Output of a DFT surrogate for real and hypothetical materials (not first-principles results):

ML-r2SCAN+rVV10 predicts that amorphous Y31Zr29B24Si16 oxide (remark: a learned potential made the glass) has a volumetric mass density of 4.3 g/cm³.
ML-r²SCAN gives Sb6O13 (Imm2) a m_h* of 2.9 m_0.
ML-r²SCAN gives Ac2LaV3O12(130) surface (Cmcm) an E_vac − E_VBM of 6.7 eV.
ML-r²SCAN predicts that the Th–Ga exchange defect in ThGa2As2 (R-3m) (charge: 0) has a formation energy of a close antisite pair of 2.8 eV.